LaHfO$_{x}$ glass (La:Hf = 77:23) / ML-r2SCAN+rVV10 (remark: a learned potential made the glass) / mean cation coordination number: 6.47